Neural-network predictions for real and hypothetical materials (not simulated directly):

- β-Al0.5In0.5GaO3/β-Al1.5In0.5O3 on β-Al0.75In0.5Ga0.75O3(010): an ML model of a dielectric-dependent hybrid with spin–orbit coupling (remark: this method failed a lab check) electron barrier from β-Al0.5In0.5GaO3 into β-Al1.5In0.5O3 0.88 eV
- KTa0.25Sb0.75O3–BaSn0.25Ge0.75O3 heterointerface grown on GdScO3(001): an ML model of a dielectric-dependent hybrid with spin–orbit coupling (remark: this method failed a lab check) electron barrier from KTa0.25Sb0.75O3 into BaSn0.25Ge0.75O3 -0.91 eV
- La0.5Y0.5InO3–Ba0.5Ca0.5Sn0.75Ti0.25O3 heterointerface grown on LaInO3(001): an ML model of a dielectric-dependent hybrid with spin–orbit coupling (remark: this method failed a lab check) electron barrier from La0.5Y0.5InO3 into Ba0.5Ca0.5Sn0.75Ti0.25O3 -0.65 eV
- β-(In0.125Ga0.875)2O3–β-AlIn0.25Ga0.75O3 heterointerface grown on β-Al0.5Ga1.5O3(−201): an ML model of a dielectric-dependent hybrid with spin–orbit coupling (remark: this method failed a lab check) electron barrier from β-In0.25Ga1.75O3 into β-AlIn0.25Ga0.75O3 0.68 eV
- β-AlIn0.5Ga0.5O3–β-Al0.25In0.5Ga1.25O3 heterointerface grown on β-Al0.25Ga1.75O3(−201): an ML model of a dielectric-dependent hybrid with spin–orbit coupling (remark: this method failed a lab check) electron barrier from β-AlIn0.5Ga0.5O3 into β-Al0.25In0.5Ga1.25O3 -0.33 eV
- β-(In0.125Ga0.875)2O3–β-(Al0.75In0.25)2O3 heterointerface grown on β-AlIn0.25Ga0.75O3(−201): an ML model of a dielectric-dependent hybrid with spin–orbit coupling (remark: this method failed a lab check) electron barrier from β-In0.25Ga1.75O3 into β-Al1.5In0.5O3 1.04 eV
- K0.5Na0.5Nb0.5Sb0.5O3–K0.5Ag0.5TaO3 heterointerface grown on AgTaO3(001): an ML model of a dielectric-dependent hybrid with spin–orbit coupling (remark: this method failed a lab check) electron barrier from K0.5Na0.5Nb0.5Sb0.5O3 into K0.5Ag0.5TaO3 -0.64 eV
- β-(Al0.625Ga0.375)2O3–β-(Al0.375Ga0.625)2O3 heterointerface grown on β-In0.25Ga1.75O3(010): an ML model of a dielectric-dependent hybrid with spin–orbit coupling (remark: this method failed a lab check) electron barrier from β-Al1.25Ga0.75O3 into β-Al0.75Ga1.25O3 -0.50 eV